Surrogate-model predictions

surrogate DFT-HSE06 gives Ga on Ge's site next to Na on Ge's site in rutile GeO2 (P42/mnm) a pairing energy (Ga$_{\mathrm{Ge}}^{1-}$ + Na$_{\mathrm{Ge}}^{1-}$ ⇌ (Ga$_{\mathrm{Ge}}$-Na$_{\mathrm{Ge}}$)$^{2-}$, positive = bound) of -0.04 eV. ML-predicted DFT-HSE06 gives a vacant Zn site next to Na in an interstitial position in InGaZnO$_{4}$ (#10) (compositionally ordered alloy) a pairing energy (Va$_{\mathrm{Zn}}^{2-}$ + Na$_{\mathrm{i}}^{1+}$ ⇌ (Va$_{\mathrm{Zn}}$-Na$_{\mathrm{i}}$)$^{1-}$, positive = bound) of 2.01 eV. estimated DFT-HSE06 predicts that Cr migration by the interstitial mechanism in SiO2 (P3221) (α-quartz, charge +1) has a migration barrier of 0.15 eV. ML-estimated DFT-HSE06 gives substitutional C on the N site next to Mn in an interstitial position in h-BN (remark: shallow levels aren't counted) an E$_{CBM}$ - E(2+/1+) of 5.02 eV. estimated DFT-r2SCAN gives diffusion of the Sn$_{\mathrm{C}}$-Va$_{\mathrm{C}}$ complex in SiC (#186) (4H, neutral) a migration barrier of 5.95 eV. surrogate DFT-HSE06 predicts that substitutional In on the Zr site next to substitutional Li on the Si site in ZrSiO$_{4}$ (#141) (remark: shallow levels aren't counted) has an E$_{CBM}$ - E(2-/3-) of 3.78 eV. ML-predicted DFT-HSE06 gives interstitial Si (Si$_{\mathrm{i}}$) diffusion in C (#227) (diamond-cubic, -2 charge state) a migration barrier of 4.59 eV. estimated DFT-HSE06 predicts that substitutional C on the O site next to substitutional Li on the Hf site in monoclinic HfO$_{2}$ (remark: shallow levels aren't counted) has an E(1+/0) - E$_{VBM}$ of 3.47 eV. ML-DFT-HSE06 gives Te on N's site next to Zn on Ga's site in wurtzite GaN (P63mc) a pairing energy (Te$_{\mathrm{N}}^{1+}$ + Zn$_{\mathrm{Ga}}^{1-}$ ⇌ (Te$_{\mathrm{N}}$-Zn$_{\mathrm{Ga}}$)$^{0}$, positive = bound) of 0.96 eV. ML-DFT-HSE06 predicts that substitutional Li on the Al site next to a N interstitial in wurtzite AlN (remark: shallow levels aren't counted) has an E(1-/2-) - E$_{VBM}$ of 3.77 eV. ML-predicted DFT-HSE06 predicts that substitutional Cu on the Al site next to substitutional Si on the As site in zinc-blende AlAs (remark: shallow levels aren't counted) has an E(0/1-) - E$_{VBM}$ of 0.02 eV. surrogate DFT-HSE06 predicts that substitutional B on the Ga site next to Cu in an interstitial position in beta-Ga$_{2}$O$_{3}$ has a pairing energy (B$_{\mathrm{Ga}}^{1+}$ + Cu$_{\mathrm{i}}^{2+}$ ⇌ (B$_{\mathrm{Ga}}$-Cu$_{\mathrm{i}}$)$^{3+}$, positive = bound) of 0.49 eV. ML-estimated DFT-HSE06 predicts that substitutional K on the Hf site next to a vacant Hf site in ordered Hf$_{0.5}$Zr$_{0.5}$O$_{2}$ (#7) (compositionally ordered alloy) (remark: shallow levels aren't counted) has an E(3-/5-) - E$_{VBM}$ of 2.24 eV. surrogate DFT-HSE06 predicts that interstitial Si (Si$_{\mathrm{i}}$) diffusion in ordered In$_{0.5}$Ga$_{0.5}$As (#115) (ordered zinc-blende, -2 charge state) has a migration barrier of 0.85 eV. ML-predicted DFT-HSE06 gives substitutional N on the O site next to Mn in an interstitial position in rhombohedral LaAlO$_{3}$ a pairing energy (N$_{\mathrm{O}}^{0}$ + Mn$_{\mathrm{i}}^{3+}$ ⇌ (N$_{\mathrm{O}}$-Mn$_{\mathrm{i}}$)$^{3+}$, positive = bound) of 1.1 eV. estimated DFT-HSE06 predicts that substitutional La on the Zn site next to substitutional Ti on the Zn site in sphalerite (ZnS) has a pairing energy (E$_{F}$ = E$_{v}$ + E$_{g}$/2, positive = bound) of -0.2 eV. estimated DFT-HSE06 predicts that Hf on Zr's site next to W on Zr's site in monoclinic ZrO2 (P21/c) has a pairing energy (neutral pair from neutral constituents, positive = bound) of 0.02 eV. ML-DFT-HSE06 gives a vacancy of O next to interstitial vanadium (V, which isn't a vacancy) in Cu2O (Pn-3m) (remark: shallow levels aren't counted) an E(0/1-) - E$_{VBM}$ of 1.96 eV. ML-predicted DFT-r2SCAN predicts that diffusion of the Y$_{\mathrm{Sc}}$-Va$_{\mathrm{Sc}}$ complex in Sc$_{2}$O$_{3}$ (#206) (bixbyite, -3 charge state) has a migration barrier of 2.73 eV. estimated DFT-r2SCAN predicts that interstitial As (As$_{\mathrm{i}}$) diffusion in MgO (#225) (rock-salt, +5 charge state) has a migration barrier of 2.94 eV. ML-DFT-HSE06 gives substitutional K on the Al site next to Na in an interstitial position in α-Al$_{2}$O$_{3}$ (#167) (remark: shallow levels aren't counted) an E(1+/0) - E$_{VBM}$ of 1.36 eV. ML-DFT-HSE06 predicts that a vacant S site next to K in an interstitial position in 2H-MoS$_{2}$ (#194) has a pairing energy (Va$_{\mathrm{S}}^{1-}$ + K$_{\mathrm{i}}^{1+}$ ⇌ (Va$_{\mathrm{S}}$-K$_{\mathrm{i}}$)$^{0}$, positive = bound) of 0.8 eV. estimated DFT-r2SCAN gives diffusion of the Sr$_{\mathrm{Si}}$-Va$_{\mathrm{Si}}$ complex in CoSi$_{2}$ (#225) (fluorite-type) a migration barrier of 2.35 eV. surrogate DFT-HSE06 predicts that substitutional C on the P site next to substitutional La on the Ga site in zinc-blende GaP (#216) has a pairing energy (p-type limit, E$_{F}$ = E$_{v}$, positive = bound) of 0.43 eV.